the (100) Sb1 Tc2 Ti1 surface (space group Fm-3m) was studied in ML-PBEsol, where its γ_surf equals 2.46 J/m^2. Within ML-r²SCAN+U, Ca2 O7 W2 (space group I41/a) is found to have an E_form of -2.70 eV per atom.